crystal	functional	remark	electron barrier [eV]
YB12/Ge(001) Schottky junction	ML-r²SCAN with HSE06 band edges	this method failed a lab check	0.49
TaC on ZnO(000-1)	ML-r²SCAN with HSE06 band edges	this method failed a lab check	-0.02
NbGe2 on InAs(110)	ML-r²SCAN with HSE06 band edges	this method failed a lab check	-0.46
ZrH/Ge(110) Schottky junction	ML-r²SCAN with HSE06 band edges	this method failed a lab check	0.55
AuAl2/c-BN(001) Schottky junction	ML-r²SCAN with HSE06 band edges	this method failed a lab check	2.73
LaCu2/AlSb(110) Schottky junction	ML-r²SCAN with HSE06 band edges	this method failed a lab check	0.74
RhTe/AlGaN2(0001) Schottky junction	ML-r²SCAN with HSE06 band edges	this method failed a lab check	1.02
PtBi/Si(111) Schottky junction, with Cl segregated at the interface	ML-r²SCAN with HSE06 band edges	this method failed a lab check	0.65
AuGa/Si(110) Schottky junction	ML-r²SCAN with HSE06 band edges	this method failed a lab check	0.73
Ni3Al/Ga2AsP(110) Schottky junction	ML-r²SCAN with HSE06 band edges	this method failed a lab check	1.01
Pt3In/Ge(111) Schottky junction	ML-r²SCAN with HSE06 band edges	this method failed a lab check	0.73
NbCr2/4H-SiC(000-1) Schottky junction	ML-r²SCAN with HSE06 band edges	this method failed a lab check	1.47